# A fitted model's guesses for possibly hypothetical materials

crystal & space group & functional & efficiency of an ideal solar cell 0.5 μm thick by direct absorption [%] \\
\hline
SrBi6V4O20 & No. 2 & ML-r2SCAN shifted to the HSE06 gap & 0 \\
Ra3Sc2P4 & C2/c & ML-r2SCAN+rVV10 shifted to the HSE06 gap & 21 \\
Na4UO2(CO3)3 & No. 9 & ML-r2SCAN shifted to the HSE06 gap & 0 \\
Sr3SnS4 & Cmmm & ML-r2SCAN+rVV10 shifted to the HSE06 gap & 5 \\
Ca5(VO4)3Br & No. 176 & ML-r2SCAN shifted to the HSE06 gap+SOC & 0 \\
KSbHgCl6 & P312 & ML-r2SCAN shifted to the HSE06 gap+SOC & 1 \\
CsKCaCl4 & No. 2 & ML-r2SCAN+rVV10 shifted to the HSE06 gap & 0 \\
La4CoOTe6 & Cm & ML-r2SCAN shifted to the HSE06 gap & 24 \\
C15H10O3 & No. 164 & ML-r2SCAN+rVV10 shifted to the HSE06 gap & 3 \\
SrV2O2F8 & No. 12 & ML-r2SCAN+rVV10 shifted to the HSE06 gap & 0 \\
KMg6As3Pb4Cl6O18 & No. 146 & ML-r2SCAN+rVV10 shifted to the HSE06 gap & 0 \\
ordered Rb0.75Cs0.25Cl & No. 139 & ML-r2SCAN+rVV10 shifted to the HSE06 gap & 0 \\
Ba3CaBi2S & No. 71 & ML-r2SCAN shifted to the HSE06 gap+SOC & 19 \\
Ag3Sc3RhO8 & R-3m & ML-r2SCAN shifted to the HSE06 gap & 22 \\
C14H17BrO3 & No. 2 & ML-r2SCAN+rVV10 shifted to the HSE06 gap & 0 \\
Ac2O2(O2) & C2/m & ML-r2SCAN shifted to the HSE06 gap & 0 \\
Ba4Pd3O10 & Cmce & ML-r2SCAN shifted to the HSE06 gap & 7 \\
Ra2Sn2AlCl11 & No. 1 & ML-r2SCAN+U shifted to the HSE06 gap & 0 \\
LiIn5S8 & F-43m & ML-r2SCAN shifted to the HSE06 gap & 16 \\
K2Na5B7O14 & No. 40 & ML-r2SCAN shifted to the HSE06 gap & 0 \\
Ba13Sn8Zr6P22 & No. 121 & ML-r2SCAN+rVV10 shifted to the HSE06 gap & 25 \\
K2SrSnF8 & No. 19 & ML-r2SCAN shifted to the HSE06 gap & 0 \\
Ca3MgFe16O32 & No. 194 & ML-r2SCAN+U shifted to the HSE06 gap & 22 \\
Mg2Am3As3O14 & No. 166 & ML-r2SCAN shifted to the HSE06 gap & 4 \\
Tl2W2O7 & No. 14 & ML-r2SCAN shifted to the HSE06 gap & 1 \\
URh2O6 & C2/c & ML-r2SCAN+rVV10 shifted to the HSE06 gap & 17 \\
Zn(NH3)2(NH2)I & No. 14 & ML-r2SCAN+rVV10 shifted to the HSE06 gap & 0 \\
BaYCuO3 & No. 13 & ML-r2SCAN shifted to the HSE06 gap & 0 \\
SrCaP2O7 & R-3m & ML-r2SCAN shifted to the HSE06 gap & 0 \\
Rb4Mg3MnF12 & Im-3m & ML-r2SCAN+U shifted to the HSE06 gap & 0 \\
Tl8Ru4I3Cl21 & No. 12 & ML-r2SCAN shifted to the HSE06 gap & 25 \\
CuS2O6 & No. 146 & ML-r2SCAN+U+rVV10 shifted to the HSE06 gap & 8 \\